cubic O4 W2 Zn1 (space group Fd-3m, cubic), neutral vacant W site (VW), tungsten-rich environment / ML-r²SCAN+U / formation energy E_f 1.12 eV
trigonal B8 Cs1 F2 K1 O12 (space group P321, trigonal) / ML-r2SCAN / predicted band-gap energy 6.70 eV